Output of a DFT surrogate (not first-principles results)

formula & symmetry & theory & estimated band gap [eV] \\
\hline
BePb$_3$S$_4$ & No. 217 & ML-DFT-r2SCAN & 1.57 \\
MnScBi2Se6 & R3 & ML-DFT-r2SCAN & 0.00 \\